Within ML-r2SCAN+rVV10, TeO3 (Fd-3m, No. 227) is found to have a hole effective mass of 3.7 m0.